# Properties predicted by machine learning for possibly hypothetical materials (not simulated directly)

Calculations on AlZrSiOx glass (Al:Zr:Si = 67:25:8) with ML-r²SCAN+rVV10 (remark: a learned potential made the glass) yield an E_form of -3.3 eV atom⁻¹.